Rough figures, taken from calculations and perturbed at random

Calculations on a substitutional Na impurity at the Mg site paired with a H interstitial (Na(Mg)–H(i)) in rock salt MgO with approximate HSE06 yield an association energy (Fermi level at the valence band maximum, positive means attraction) of 0.35 eV.
With approximate HSE06, we obtain for a substitutional Na impurity at the Cd site paired with a Cd monovacancy (Na(Cd)–V(Cd)) in sphalerite-type CdTe an association energy ((Na(Cd)-V(Cd))^{0} from Na(Cd)^{-} + V(Cd)^{0} + h⁺, positive means attraction) of 0.66 eV.